Rough figures, taken from calculations and perturbed at random.

For vacancy-assisted diffusion of substitutional Cu on Zn sites in zinc blende ZnS (3- charge state) (remark: The guest and the vacancy have formal charges of one sign, so they may repel, and be kept together only by the definition), the 3D migration barrier at the approximate HSE06 level of theory is about 1.4 eV.
Property: energy to transfer the dopant from the In0.5Ga0.5P interior to the interface; system: the In0.5Al0.5P/In0.5Ga0.5P(001) heterojunction with an interfacial Cu interstitial (1.55×10¹⁴ per cm²); approximate r²SCAN value: -0.22 eV.
Here the segregation energy at the most favorable site for F dissolved in Co at 700 K is given by approximate r²SCAN as -1.85 eV.
Q: What is the approximate r²SCAN with HSE06 band edges Schottky barrier to the valence band for Sc/Ge(001)? A: 1.0 eV.
For B_C-F_C in 4H-SiC, the approximate HSE06 complex binding energy (isolated defects minus complex) for neutral pair from neutral constituents is 3.8 eV.
The approximate HSE06 functional places the (+/-) transition level above the valence band for F_O-Y_Al in sapphire (Al2O3) at about 6.92 eV.
As for wide model 8 of the a-Ti0.50Si0.50/Si interface with S_Si in plane 4 (site 6, 4 Si in the first shell), the electron injection barrier shift with approximate HSE06 (VASP, unrelaxed) comes out at about -0.55 eV.
Next is Mn interstitial migration in diamond-cubic C (neutral charge state, unpaired electrons: 1) (remark: If the spin changes on the way, to 3 unpaired electrons, the barrier in r2SCAN could be as low as 1.38 eV; If the spin changes on the way, to 3 unpaired electrons, the barrier in HSE06 could be as low as 0.82 eV), where approximate HSE06 puts the 3D migration barrier at 1.4 eV.
Approximate HSE06 puts the complex binding energy (isolated defects minus complex) for F_O^+ + Mg_Al^0 -> (F_O-Mg_Al)^+ for F_O-Mg_Al in theta-Al2O3 (C2/m) at about 0.6 eV.
For the Σ5(310) grain boundary of W doped interstitially with H at site 1, approximate r²SCAN gives the segregation energy normalized by the number of defects as about -1.0 eV.
According to approximate r²SCAN+rVV10 with HSE06 band edges, the Schottky barrier to the valence band for the V2AlC(0001)/ThCu2P2(0001) contact (remark: this method failed a lab check: a barrier's change between two metals on one substrate) equals 0.1 eV.
Result for monolayer GaSe on a Cu(100) electrode, approximate r²SCAN+rVV10 level, unrelaxed work of separation W_sep: about 0.6 J/m2.
The entry for Te substituting for N at the Al0.25Ga0.75N/GaN(0001) heterointerface (2.85×10¹⁴ per cm²) records the approximate HSE06 energy to transfer the dopant from the GaN interior to the interface as about -0.04 eV.
Estimated complex binding energy (isolated defects minus complex) for Fermi energy at mid-gap for Hf_Al-V_La in rhombohedral LaAlO3 (R-3c) (approximate HSE06): about 0.5 eV.
